The following values are all machine-learning estimates of the named functional's results, rather than calculations or measurements. Some random noise has been added.

We report the ML-r²SCAN+rVV10 impurity-modified work of separation for CuZn(110) bonded to C40-structured TaSi2(11-21) with 1.4e15 atoms/cm² of Zr in between (remark: this method has passed no lab check, and failed one on pairs that react) as about 3.0 J m-2.
Applied to an interstitial Zr atom at an interface site in the NiGe/SiGe(110) stack (remark: an idealized interface), ML-r2SCAN meta-GGA gives the best-site segregation energy (interface minus semiconductor interior) as -2.3 eV.
Applied to a defect pair of a bromine atom occupying an oxygen lattice site and an interstitial cobalt atom in rock-salt magnesia, ML-HSE06 hybrid DFT gives the binding energy (positive if they attract) (between neutral defects) as 0.95 eV.
If ML-r2SCAN meta-GGA is used for the S-on-Si substitution at the junction of HfGe (FeB type) and Si(001) (remark: an idealized interface), the resulting segregation energy (dopant energy at the best interface site minus that inside the semiconductor) is -2.2 eV.
Based on ML-HSE06 hybrid DFT, the interstitial trapping energy for one Zn atom in an interstitial position trapped by a monovacancy with four Be substituted in its first shell in diamond-cubic Ge (remark: all defects neutral) is estimated at 2.9 eV.
If you need the pair binding energy (positive means attraction) for neutral pair from neutral constituents for a defect pair of a chromium interstitial defect and oxygen at the arsenic position in zinc-blende AlAs (No. 216), ML-HSE06 hybrid DFT gives 0.83 eV.
Going by ML-HSE06 hybrid DFT, the interstitial trapping energy (energy before capture minus energy after, neutral charge states throughout) for the complex formed when the Cr interstitial joins the Al2V cluster in diamond-cubic Ge should be 2.63 eV.
Density functional theory with ML-r2SCAN meta-GGA puts the segregation energy per atom (most stable interface position minus a position inside the semiconductor) for one H atom in an interstitial position at the junction of ErLaO3 and Si(001) (remark: an idealized interface; a learned potential made the glass) at -2.2 eV.
Property: work of separation (relaxed separated slabs minus the joined interface, per unit area, with the impurity on its preferred side); system: the Ag(111)/Mn5Si3-structured Ti5Si3(10-10) interface with B at an areal density of 13.9 nm^-2 (remark: not checked against measurements); ML-r2SCAN meta-GGA value: 1.5 J m-2.
For a system consisting of In(101)/Al-terminated 211 MAX-structured V2AlC(0001) with 9.3e14 atoms/cm² of S between film and substrate (remark: not checked against measurements), the ML-r2SCAN meta-GGA work of separation after relaxation is about 0.51 J m-2.
According to ML-r²SCAN+rVV10, the relaxed interfacial work of separation for an interface holding H at 0.62 monolayer coverage between Ta(110) and rhombohedral oxyfluoride-structured YOF(0001) (remark: this method failed a lab check: a work of adhesion's change between two substrates) equals 0.6 J m-2.
Density functional theory with ML-r²SCAN+rVV10 puts the relaxed separation energy per unit area for the interface between Co(0001) and X1 oxyorthosilicate-structured La2SiO5(100) containing H at 1/3 monolayer coverage (remark: this method failed a lab check: a work of adhesion's change between two substrates) at 0.8 J m-2.
The ML-r2SCAN meta-GGA result for the segregation energy (minimum dopant energy over interface sites minus its energy within the semiconductor) of In substituting for Si at an interface site in the LaSn3/Si(001) stack (remark: an idealized interface) is -1.7 eV.
Property: work of adhesion (energy per area to part the interface into relaxed surfaces, leaving the impurity where the energy is lower); system: Ag(111) on B-type pentoxide-structured Ta2O5(100) with S at a dose of 1.2e15 cm^-2 trapped beneath the film (remark: this method failed a lab check: a work of adhesion's change between two substrates); ML-r²SCAN+rVV10 value: about 0.5 J m-2.
The ML-r²SCAN+rVV10 functional places the relaxed interfacial work of separation for an interface holding N at a coverage of 1/2 ML between CuZn(110) and rock salt-structured MgO(110) (remark: this method failed a lab check: a work of adhesion's change between two substrates) at 1.7 J m-2.
Our ML-r2SCAN meta-GGA estimate of the impurity-modified work of separation for the In(101)/rock salt-structured HfN(001) boundary decorated with Cl at an areal density of 10.7 nm^-2 (remark: not checked against measurements) is about 0.5 J m-2.
For rutile-structured IrO2(110) coated with Au(111), with an amount of F equivalent to 1.07 ML at the boundary (remark: this method has passed no lab check, and failed one on pairs that react), we find the ML-r²SCAN+rVV10 relaxed work of separation (impurity left on the energetically preferred surface) to be 2.2 J m-2.
This section concerns Au(111) on TiO2-terminated cubic perovskite-structured SrTiO3(001) with 6.6 atoms/nm² of O between them (remark: not checked against measurements), whose relaxed work of separation in ML-r2SCAN meta-GGA is 0.9 J m-2.
